Estimates, from a fitted model

# ML-estimated thermal conductivity κ [W/(m K)]
RbGaBr4 0.54
Ta2FeSi9BH5N 4.60
PPdTe 13.2
ZrH6NCl5O 1.05
Na2HfTeO6 (R3) 3.45
ReI4 1.00
Y0.6Sm1.4Ge2O7 2.28
SbRhS4 (C2/m) 5.8